Crystal  Space group  Case  Method  Remark  Result
Cr2Ti2O5Se2  I4/mmm  at 300 K  ML-DFT-r2SCAN  -  isotopically pure lattice thermal conductivity 12.6 W/(m K)
amorphous Fe–Co–Al alloy (60 at.% Fe, 24 at.% Co and 16 at.% Al)  -  -  ML-DFT-r2SCAN  a learned potential made the glass; the modulus is about 15% above a fully relaxed glass's  Young's modulus 150 GPa